Zn3GeO5 (space group P21)
functional: ML-HSE06 hybrid DFT
electronic permittivity: 3.4

Tl2CrZr2F14 (space group C2/m)
functional: ML-HSE06 hybrid DFT
electronic permittivity: 2.4

Y2Co2Se5 (space group Imm2)
functional: ML-HSE06 hybrid DFT
electronic permittivity: 7.8

CoNi2Pb3O6 (space group P-3)
functional: ML-r2SCAN+U and HSE06
electronic permittivity: 6.0

KCd2Hg2P3 (space group P1)
functional: ML-r2SCAN meta-GGA
electronic permittivity by r2SCAN: 11

BiIn2GaSe6 (space group P21/m)
functional: ML-r2SCAN meta-GGA
electronic permittivity by r2SCAN: 9

Cs2TlVCl6 (space group R-3m)
functional: ML-r2SCAN+U and HSE06
electronic permittivity: 3.1

AgLaO2 (space group I-4m2)
functional: ML-r2SCAN meta-GGA
electronic permittivity by r2SCAN: 4.8